None of the values below was calculated or measured; each is a machine-learned estimate of what the named method would yield. Some random noise has been added.

The ML-r2SCAN+rVV10 relaxed work of adhesion for the interface between Ag(001) and Ta-ended Ta2AlC(0001) (211 MAX type) containing 3.1e14 H atoms per square centimetre (remark: this method has passed no lab check, and failed one on pairs that react) is 2.67 J/m2.
The ML-r²SCAN work of separation after relaxation for Pb(111) in contact with RuB2(110) (ruthenium diboride type) across an interface containing 0.60 ML of S (remark: not checked against measurements) is 0.28 J/m2.
This section concerns W(110) bonded to TiN(110) (rock salt type) with a sheet density of 1.1e15 Cl atoms per cm² in between (remark: not checked against measurements), whose relaxed work of separation in ML-r²SCAN is about 1.9 J/m2.
ML-r²SCAN | Ir(001) bonded to RuB2(110) (ruthenium diboride type) with 0.75 ML of O in between (remark: not checked against measurements) | relaxed work of adhesion | 0.8 J/m2
Within ML-r2SCAN+rVV10, the relaxed work of adhesion for the NiAl(110)/VB(101) (CrB type) boundary decorated with a sheet density of 3.0e14 Mg atoms per cm² (remark: this method has passed no lab check, and failed one on pairs that react) comes to 2.7 J/m2.
With ML-r2SCAN+rVV10, the separation energy per unit area (after relaxation, impurity kept on the side that minimizes the energy) for the Ni(111)/ZrO2(001) (tetragonal zirconia structure) interface with 2.6 Cl atoms per square nanometre (remark: this method failed a lab check: a work of adhesion's change between two substrates) is 0.57 J/m2.
For a system consisting of the Pt(111)/RuO2(100) (rutile type) junction incorporating Al at a dose of 1.2e15 cm^-2 (remark: this method has passed no lab check, and failed one on pairs that react), the ML-r2SCAN+rVV10 relaxed interfacial work of separation is 4.07 J/m2.
Question: For the W(110)-on-RhSi(001) (FeSi type) interface carrying 0.25 ML of N (remark: not checked against measurements), what is the work of separation in ML-r²SCAN? Answer: 2.6 J/m2.
